Task: estimate the ML-r2SCAN+rVV10 result for MoB2S4 in P-3m1, trigonal (temperature: 300).
Answer: mean lattice thermal conductivity with one isotope of each element at 300 K by the Boltzmann equation in r2SCAN 120 W/(m K)

Task: estimate the ML-DFT-r2SCAN result for MgSnMoO6 in P321, trigonal (temperature: 300 K).
Answer: isotopically pure lattice thermal conductivity 5 W/(m K)

Q: What does ML-r2SCAN+rVV10 give for PuH2Cl in R-3m, rhombohedral (temperature: 300 K)?
A: The isotopically pure lattice thermal conductivity is 6 W/(m K).

Task: estimate the ML-r2SCAN+rVV10 result for Ca6Cd3Si3P10 in P2/m, monoclinic.
Answer: mean lattice thermal conductivity with one isotope of each element at 300 K by the Boltzmann equation in r2SCAN 2.3 W/(m K)

Task: estimate the ML-r2SCAN+rVV10 result for Mg8BeHg7Se14S2 in Amm2, orthorhombic (temperature: 300 K).
Answer: isotopically pure lattice thermal conductivity 0.8 W/(m K)

Task: estimate the ML-r2SCAN+rVV10 result for B4AsP3 in P-43m.
Answer: mean lattice thermal conductivity with one isotope of each element at 300 K by the Boltzmann equation in r2SCAN 312 W/(m K)

Q: What does ML-r2SCAN+rVV10 give for Na2HgGeS4 in I-42m (at 300 K)?
A: The isotopically pure lattice thermal conductivity is 0.7 W/(m K).

Q: What does ML-DFT-r2SCAN give for BeAl2Zn2TeS5 in Pnma, orthorhombic (temperature: 300 K)?
A: The isotopically pure lattice thermal conductivity is 8 W/(m K).

Task: estimate the ML-DFT-r2SCAN result for MgSnSbP in I2_12_12_1, orthorhombic.
Answer: mean lattice thermal conductivity with one isotope of each element at 300 K by the Boltzmann equation in r2SCAN 8 W/(m K)

Task: estimate the ML-DFT-r2SCAN result for α-K2Hg3Ge2S8 (temperature: 300 K).
Answer: isotopically pure lattice thermal conductivity 0.4 W/(m K)

Task: estimate the ML-r2SCAN+rVV10 result for LiAgSe in P4/mmm, tetragonal.
Answer: mean lattice thermal conductivity with one isotope of each element at 300 K by the Boltzmann equation in r2SCAN 1.1 W/(m K)

Task: estimate the ML-r2SCAN+U result for CsNiAgF5 in Imma, orthorhombic (temperature: 300 K).
Answer: isotopically pure lattice thermal conductivity 1.2 W/(m K)

Q: What does ML-r2SCAN+rVV10 give for BaCaAg2Sb2 in P-3m1 (at 300 K)?
A: The isotopically pure lattice thermal conductivity is 1.8 W/(m K).

Task: estimate the ML-DFT-r2SCAN result for Y3IrGeSe7 in P6_3, hexagonal (temperature: 300 K).
Answer: isotopically pure lattice thermal conductivity 0.9 W/(m K)

Task: estimate the ML-DFT-r2SCAN result for Y2TiO5 in Cmc2_1, orthorhombic (temperature: 300 K).
Answer: isotopically pure lattice thermal conductivity 6 W/(m K)

Q: What does ML-DFT-r2SCAN give for Rb2Np2O7 in Imma, orthorhombic?
A: The mean lattice thermal conductivity with one isotope of each element at 300 K by the Boltzmann equation in r2SCAN is 2.0 W/(m K).

Q: What does ML-r2SCAN+rVV10 give for Bi2TeO2 in R-3m (temperature: 300)?
A: The mean lattice thermal conductivity with one isotope of each element at 300 K by the Boltzmann equation in r2SCAN is 1.5 W/(m K).

Q: What does ML-DFT-r2SCAN give for Sr6Y2Al4O15 in C2, monoclinic?
A: The mean lattice thermal conductivity with one isotope of each element at 300 K by the Boltzmann equation in r2SCAN is 1.1 W/(m K).

Q: What does ML-r2SCAN+rVV10 give for VMo3Se8 in P-6m2, hexagonal (temperature: 300 K)?
A: The isotopically pure lattice thermal conductivity is 34 W/(m K).

Task: estimate the ML-DFT-r2SCAN result for CsSr2ZnInSiO7 in P-1, triclinic (temperature: 300 K).
Answer: isotopically pure lattice thermal conductivity 1.6 W/(m K)

Task: estimate the ML-DFT-r2SCAN result for Ba5Sc2BClO9 in C222_1, orthorhombic (temperature: 300 K).
Answer: isotopically pure lattice thermal conductivity 1.4 W/(m K)

Task: estimate the ML-DFT-r2SCAN result for BeGeAs2 in I-42d (at 300 K).
Answer: isotopically pure lattice thermal conductivity 54 W/(m K)

Q: What does ML-r2SCAN+rVV10 give for YSc3S6 in P2_1/m, monoclinic?
A: The mean lattice thermal conductivity with one isotope of each element at 300 K by the Boltzmann equation in r2SCAN is 4 W/(m K).

Task: estimate the ML-DFT-r2SCAN result for Ca2Ag3RuO6 in C2/m, monoclinic.
Answer: mean lattice thermal conductivity with one isotope of each element at 300 K by the Boltzmann equation in r2SCAN 8 W/(m K)

Q: What does ML-r2SCAN+U give for ZnInMoF6 in P312, trigonal (temperature: 300 K)?
A: The isotopically pure lattice thermal conductivity is 0.9 W/(m K).

Task: estimate the ML-DFT-r2SCAN result for BaCa7Co8Se8O8 in Pnna (at 300 K).
Answer: isotopically pure lattice thermal conductivity 2.0 W/(m K)

Q: What does ML-DFT-r2SCAN give for MoN2 in P-6m2, hexagonal (temperature: 300 K)?
A: The isotopically pure lattice thermal conductivity is 217 W/(m K).

Q: What does ML-DFT-r2SCAN give for KSr2Hg2Nb3O12 in P-1 (temperature: 300)?
A: The mean lattice thermal conductivity with one isotope of each element at 300 K by the Boltzmann equation in r2SCAN is 1.7 W/(m K).

Task: estimate the ML-DFT-r2SCAN result for CuWS3F2 in P2_1/m, monoclinic (temperature: 300 K).
Answer: isotopically pure lattice thermal conductivity 4 W/(m K)

Q: What does ML-DFT-r2SCAN give for Zr6Ti2Nb2CuO22 in C2/c (at 300 K)?
A: The isotopically pure lattice thermal conductivity is 2.5 W/(m K).

Task: estimate the ML-DFT-r2SCAN result for Cu2MoS4 in I-42m, tetragonal (temperature: 300 K).
Answer: isotopically pure lattice thermal conductivity 7 W/(m K)

Q: What does ML-DFT-r2SCAN give for HgBeSe2 in Pna2_1, orthorhombic?
A: The mean lattice thermal conductivity with one isotope of each element at 300 K by the Boltzmann equation in r2SCAN is 1.4 W/(m K).